Machine-learning estimates, not calculations

4H-SiC, B_C-Mo_Si pair
functional: surrogate HSE06
energy lowering upon pairing, B_C(-1) + Mo_Si(+1) → B_C–Mo_Si(0): 1.1 eV

c-In2O3, nearest-neighbour pair of S occupying one O site and W on the In sublattice
functional: ML-predicted HSE06
binding energy for S_O(+4) + W_In(+3) → S_O–W_In(+7): -3.09 eV

wurtzite GaN, P_Ga substitutional defect as a nearest neighbour of Nb substituting for Ga
functional: ML-predicted HSE06
pair binding energy at total charge +2: 0.35 eV

alpha-Al2O3 in R-3c, Ga substituting for Al next to La on the Al site
functional: ML-predicted HSE06
complex binding energy, Ga_Al(-2) + La_Al(0) → Ga_Al–La_Al(-2): 0.45 eV

zinc-blende InP, As on the In sublattice as a nearest neighbour of the Ga-on-P substitution
functional: ML-HSE06
neutral complex dissociation energy: 1.93 eV

hexagonal La2O3 in P-3m1, complex of a Re_La substitution and a Zr atom occupying a La site
functional: estimated HSE06
binding energy (positive if they attract) (Re_La(-2) + Zr_La(-1) → Re_La–Zr_La(-3)): 0.64 eV

monoclinic ZrO2 in P21/c, Nb occupying one Zr site immediately neighbouring an extra Cu atom between lattice sites
functional: ML-estimated HSE06
binding energy (positive if they attract) (Nb_Zr(-1) + Cu_i(-1) → Nb_Zr–Cu_i(-2)): 0.15 eV

Si-I, complex of a C atom at an interstitial site and interstitial Fe
functional: estimated HSE06
binding energy of the +1 complex: 1.09 eV

HfSiO4 in I41/amd, single Si vacancy next to As at a site normally held by O
functional: ML-HSE06
fixed-charge binding energy (q = -1): 6.06 eV

Hf0.5Zr0.5O2 in hafnia's polar orthorhombic form, with Hf and Zr in alternate (001) planes, Be on Zr's site next to N on O's site
functional: ML-estimated HSE06
binding energy (Fermi level at mid-gap): -0.44 eV

fluorite CaF2, complex of Hf occupying one Ca site and a single F atom replacing Ca at nearest-neighbour separation
functional: ML-estimated HSE06
fixed-charge binding energy (q = +3): 0 eV

wurtzite AlN in P63mc, nearest-neighbour configuration of Hf occupying one Al site and one Te atom in place of a host N atom
functional: estimated HSE06
stabilization energy of the pair in Hf_Al(+1) + Te_N(+2) → Hf_Al–Te_N(+3): -0.78 eV

InGaZnO4 in P2/m, Re substituting for Ga beside Ge replacing a Ga atom, an ordered alloy
functional: ML-HSE06
binding energy for Ge_Ga(+1) + Re_Ga(+3) → Ge_Ga–Re_Ga(+4): -0.95 eV

beta-Si3N4 in P63/m, substitutional Ca on the Si site in the first coordination shell of Al occupying one Si site
functional: estimated HSE06
pair binding energy for a Fermi level at mid-gap: -1.31 eV

beta-Ga2O3, Mo_Ga substitution beside an iron atom occupying a gallium site
functional: surrogate HSE06
binding energy of the +3 complex: -0.03 eV

monoclinic HfO2 in P21/c, Cu_i-O_i pair
functional: surrogate HSE06
complex binding energy with E_F at mid-gap: 1.04 eV

rutile SnO2, Sc on Sn's site next to Si on Sn's site
functional: ML-HSE06
binding energy for all-neutral constituents: 0.65 eV

α-quartz SiO2, O interstitial directly beside Re occupying one Si site
functional: ML-HSE06
binding energy (positive if they attract) (Re_Si(+1) + O_i(0) → Re_Si–O_i(+1)): 2.88 eV

bixbyite Y2O3, B on Y's site next to interstitial Na
functional: surrogate HSE06
binding energy of the pair in charge state 0: 1.09 eV

zinc-blende SiGe in F-43m, Bi on Si's site next to interstitial N, an ordered alloy
functional: ML-estimated HSE06
pair binding energy (Bi_Si(+1) + N_i(-1) → Bi_Si–N_i(0)): 0.66 eV

anatase TiO2, nearest-neighbor pair of a sodium interstitial and indium substituting for titanium
functional: ML-HSE06
pair binding energy for a Fermi level at the conduction band's bottom: 0.15 eV

CuAu-type InGaAs2, C on As's site next to interstitial Ni, an ordered alloy
functional: surrogate HSE06
Fermi-level-dependent binding energy at mid-gap: 0.44 eV

zinc-blende ZnSe in F-43m, Ga_Zn-Be_i pair
functional: surrogate HSE06
neutral-state association energy: 0.74 eV

C in Fd-3m, interstitial H paired with the P-on-C substitution at nearest-neighbour distance
functional: estimated HSE06
binding energy (positive if they attract) (Fermi level at the valence band's top): -1.22 eV

MgO in Fm-3m, Zn_Mg substitutional defect with a single Al atom replacing Mg as its nearest neighbour
functional: ML-estimated HSE06
binding energy in the neutral charge state: 0.72 eV

tetragonal GeO2, Cd on Ge's site next to interstitial Fe
functional: ML-HSE06
binding energy of the +2 complex: 2.06 eV

rhombohedral LaAlO3, Si occupying one O site immediately neighbouring Cu substituting for La
functional: ML-HSE06
binding energy (positive if they attract) (Cu_La(-2) + Si_O(+2) → Cu_La–Si_O(0)): 2.68 eV

zinc-blende GaSb in F-43m, substitutional Cl on the Sb sublattice next to a H interstitial
functional: ML-HSE06
fixed-charge binding energy (q = -1): 1.02 eV

zinc-blende GaAs, Mo at a site normally held by Ga paired with B occupying one Ga site at nearest-neighbour distance
functional: ML-predicted HSE06
binding energy (attraction positive) for B_Ga(0) + Mo_Ga(+2) → B_Ga–Mo_Ga(+2): -0.04 eV